Neural-network predictions for real and hypothetical materials.

When BaBi2Pt in No. 63 is calculated with ML-r²SCAN+rVV10, the lowest unscreened intraband plasma energy over electric-field directions is 2.22 eV.

We ran ML-r²SCAN+rVV10 on CuGeNiSr in No. 160 and found that its lowest unscreened intraband plasma energy over electric-field directions is 1.52 eV.

We ran ML-r2SCAN meta-GGA on Pd2Ti in No. 65 and found that its lowest unscreened intraband plasma energy over electric-field directions is 3.09 eV.

We ran ML-r2SCAN meta-GGA on LaMg2Zn4 in I4/mmm and found that its lowest unscreened intraband plasma energy over electric-field directions is 4.22 eV.